Machine-learning estimates, not calculations

With ML-HSE, we obtain for Zr on Y's site next to interstitial Y in cubic Y2O3 (Ia-3) (remark: shallow levels aren't counted) a transition level above valence band (+4/+2) of 3.87 eV.

Calculations on diffusion of interstitial Fe in AlN (charge state +1) with ML-predicted HSE yield a migration barrier of 1.23 eV.

With ML-HSE, we obtain for Fe on Si's site next to Sc on Si's site in HfSiO4 (I41/amd) (remark: shallow levels aren't counted) a transition level above valence band (+1/0) of 0.9 eV.

Calculations on the Si$_\text{O}$–Ag$_\text{Sn}$ complex in α-SnO with ML-HSE yield a binding energy (positive if they attract) (Fermi level at the valence band's top) of 2.15 eV.